Neural-network predictions for possibly hypothetical materials (not calculations):

Compound & Symmetry & Functional & Resistivity–mean free path product along the worst axis [×10⁻¹⁶ Ω m²] \\
\hline
Pd$_{4}$Au$_{4}$Ag & Pmm2, no. 25 & ML-r²SCAN & 13.6 \\
HfZr10Ge3C5 & P21/c & ML-r²SCAN & 39.6 \\
LiBi & P4/mmm & ML-r²SCAN+rVV10 & 46.4 \\
TiTaPt2 & P4/mmm & ML-r²SCAN & 9.7 \\